Estimated by a model fitted to DFT

compound, method, remark, result
Fm-3m Ag(100) on P-3m1 HfS2(0001), estimated r²SCAN+rVV10, this method failed a lab check: work of separation, work of separation per unit area 0.8 J m-2
SrO(110) (rock salt type)/Ir(001) interface, estimated r²SCAN+rVV10, this method failed a lab check: a work of adhesion's change between two substrates, interface separation energy 1.8 J m-2
Fm-3m HfC(100) on I41md NbAs(103), estimated r²SCAN+rVV10, -, work of separation per unit area 1.6 J m-2
MoB₂(01−12) (rhombohedral MoB₂ type)/Pt(111) interface, estimated r²SCAN+rVV10, "this method has passed no lab check, and failed one on pairs that react", interface separation energy 4.1 J m-2
Hf(0001) on NiSi(011) (MnP structure), estimated r²SCAN+rVV10, "this method has passed no lab check, and failed one on pairs that react", interface separation energy 4.2 J m-2
cubic Laves phase MgCu₂(100) with a cubic RuAl(110) overlayer, estimated r²SCAN+rVV10, -, work of separation per unit area 3.2 J m-2
cubic TiN(100) with a rhombohedral Bi₄Se₃(0001) overlayer, estimated r²SCAN+rVV10, -, work of separation per unit area 0.7 J m-2
VSi₂(0001) (C40 type)/Cr(110) interface, estimated r²SCAN+rVV10, "this method has passed no lab check, and failed one on pairs that react", interface separation energy 4.7 J m-2
Pm-3m NdCd(110) on R-3m CdCl2(0001), estimated r²SCAN+rVV10, this method failed a lab check: work of separation, work of separation per unit area 0.7 J m-2
MgCu2-type HfMo₂(110) with a hexagonal Mg(10-10) overlayer, estimated r²SCAN+rVV10, -, work of separation per unit area 2.7 J m-2
body-centered cubic V(110) with a δ-TaNi₃(001) overlayer, estimated r²SCAN+rVV10, -, work of separation per unit area 5.1 J m-2
F-43m CdS(100) on Fm-3m SrS(100), estimated r²SCAN+rVV10, -, work of separation per unit area 0.8 J m-2
cubic LaMg₂(111) with a cubic LaH₂(111) overlayer, estimated r²SCAN+rVV10, -, work of separation per unit area 1.2 J m-2
cubic Cu₃NbSe₄(110) with a cubic Fe(110) overlayer, estimated r²SCAN+rVV10, this method failed a lab check: work of separation, work of separation per unit area 1.2 J m-2
rhombohedral CuInO₂(01-12) with an orthorhombic ScGe(111) overlayer, estimated r²SCAN+rVV10, this method failed a lab check: work of separation, work of separation per unit area 1.3 J m-2
P21/c Ba3As14(010) on F-43m VFeSb(110), estimated r²SCAN+rVV10, -, work of separation per unit area 1.9 J m-2
R-3m Bi4Te3(10-11) on P-3m1 Hf2N2S(01-11), estimated r²SCAN+rVV10, -, work of separation per unit area 0.5 J m-2
tetragonal Ba₃In₂O₆(001) with an orthorhombic RbO(001) overlayer, estimated r²SCAN+rVV10, -, work of separation per unit area 0.3 J m-2
trigonal SrZn₂As₂(0001) with a cubic ZrIr₃(111) overlayer, estimated r²SCAN+rVV10, this method failed a lab check: work of separation, work of separation per unit area 2.3 J m-2
P-31m Ta2N(11-2-1) on P63/mmc Ti2InN(0001), estimated r²SCAN+rVV10, -, work of separation per unit area 4.8 J m-2
trigonal CaMg₂Bi₂(10-11) with a delafossite PtCoO₂(0001) overlayer, estimated r²SCAN+rVV10, this method failed a lab check: work of separation, work of separation per unit area 2.9 J m-2
rhombohedral MgB₉N(0001) with a cubic YIr₂(111) overlayer, estimated r²SCAN+rVV10, this method failed a lab check: work of separation, work of separation per unit area 4.2 J m-2
cubic MgAg(110) with a Cu3Au-type NbIr₃(110) overlayer, estimated r²SCAN+rVV10, -, work of separation per unit area 3.8 J m-2
Pm-3n V3Sb(110) on I4/mmm In(110), estimated r²SCAN+rVV10, -, work of separation per unit area 3.2 J m-2
Cmcm YGe(001) on P63/mmc Zr2InN(0001), estimated r²SCAN+rVV10, -, work of separation per unit area 2.7 J m-2
ZnWO₄(010) (wolframite type)/CuPd(110) interface, estimated r²SCAN+rVV10, this method failed a lab check: a work of adhesion's change between two substrates, interface separation energy 0.9 J m-2
LaGaO₃(100) (orthorhombic perovskite type)/Ca(111) interface, estimated r²SCAN+rVV10, this method failed a lab check: a work of adhesion's change between two substrates, interface separation energy 2 J m-2
I4mm Pb2ZrTiO6(110) [perovskite (100)] on F-43m GaAs(100), estimated r²SCAN+rVV10, -, work of separation per unit area 1.3 J m-2
cubic BaO(100) with a hexagonal Ta₂GaC(0001) overlayer, estimated r²SCAN+rVV10, this method failed a lab check: work of separation, work of separation per unit area 1.3 J m-2
P63/mmc Zr(0001) on I41/amd Sn(110), estimated r²SCAN+rVV10, -, work of separation per unit area 2.8 J m-2
P4/mmm CoPt(001) on I4/mmm Ba3In2O6(001), estimated r²SCAN+rVV10, this method failed a lab check: work of separation, work of separation per unit area 1 J m-2
Fm-3m ErSb(100) on P63/mmc WS2(0001), estimated r²SCAN+rVV10, this method failed a lab check: work of separation, work of separation per unit area 0.4 J m-2